Neural-network predictions for real and hypothetical materials (not simulated directly).

| formula | space group | system | method | ΔM_tot [μ_B] |
|---|---|---|---|---|
| La4Zn2Ga3F24 | #166 | V_Zn× center, Zn-rich | ML-DFT-r2SCAN | -0.09 |
| TiMnP | #62 | V_Ti× center, Ti-rich | ML-DFT-r2SCAN | 1.79 |
| CdZr(BO3)2 | #148 | V_B× center, B-rich | ML-DFT-r2SCAN | 0.99 |
| TlCu2 | #227 | V_Cu× center, Cu-rich | ML-DFT-r2SCAN | 0.00 |
| LaHf2Al20 | #227 | V_La× center, La-rich | ML-DFT-r2SCAN | -0.01 |
| NiAgSi2 | #157 | V_Ag× center, Ag-rich | ML-DFT-r2SCAN | 0.00 |
| Ca5Bi2Se2 | #12 | V_Se× center, Se-rich | ML-r2SCAN+rVV10 | 0.01 |
| Sc5Hf3N8 | #166 | V_N× center, N-rich | ML-DFT-r2SCAN | 0.00 |
| SrMoSiO5 | #15 | V_Si× center, Si-rich | ML-r2SCAN+U | -0.13 |
| NiZnPdF6 | #163 | V_F× center, F-rich | ML-DFT-r2SCAN | 0.97 |
| SrPdIn2 | #63 | V_Sr× center, Sr-rich | ML-DFT-r2SCAN | 0.00 |
| Ti5Sb2P2Au | #160 | V_Au× center, Au-rich | ML-r2SCAN+rVV10 | 0.00 |
| Y2Cr4Ge5 | #72 | V_Y× center, Y-rich | ML-DFT-r2SCAN | 0.06 |
| Lu2Cu2O7 | #227 | V_Lu× center, Lu-rich | ML-r2SCAN+U | 0.09 |
| TiNiPdZn | #119 | V_Pd× center, Pd-rich | ML-DFT-r2SCAN | 0.01 |
| Ba5P4 | #64 | V_Ba× center, Ba-rich | ML-r2SCAN+rVV10 | 0.01 |
| ZnGe2O5 | #2 | V_Ge× center, Ge-rich | ML-DFT-r2SCAN | 0.00 |
| BaCr3O10 | #14 | V_Ba× center, Ba-rich | ML-DFT-r2SCAN | 0.04 |
| sodium tantalate | #161 | V_O× center, O-rich | ML-DFT-r2SCAN | 0.00 |
| Ti3Fe | #223 | V_Fe× center, Fe-rich | ML-DFT-r2SCAN | 0.42 |
| zinc germanate | #62 | V_O× center, O-rich | ML-DFT-r2SCAN | 0.00 |
| Mg2GeSiAs4 | #82 | V_Mg× center, Mg-rich | ML-DFT-r2SCAN | 0.02 |
| Ba2TaCo2RhO10 | #2 | V_Ba× center, Ba-rich | ML-r2SCAN+U | 0.57 |
| PtSiSb2 | #144 | V_Pt× center, Pt-rich | ML-DFT-r2SCAN | 0.00 |
| Ba5Nb4O15 | #165 | V_Ba× center, Ba-rich | ML-DFT-r2SCAN | -0.01 |
| RuCu | P63/mmc | neutral Ru vacancy, Ru-rich | ML-DFT-r2SCAN | -0.01 |
| Hf5Ge3B | #193 | V_B× center, B-rich | ML-DFT-r2SCAN | 0.01 |
| Al2NAs | I-42d | neutral N vacancy, N-rich | ML-r2SCAN+rVV10 | 0.49 |
| Sr2ZnO3 | #15 | V_O× center, O-rich | ML-DFT-r2SCAN | 0.00 |
| Hf5Y4Si4 | #87 | V_Y× center, Y-rich | ML-DFT-r2SCAN | -0.18 |
| tin monosulfide | #58 | V_S× center, S-rich | ML-DFT-r2SCAN | 0.01 |
| La3Ag9Au2 | #71 | V_Ag× center, Ag-rich | ML-DFT-r2SCAN | 0.00 |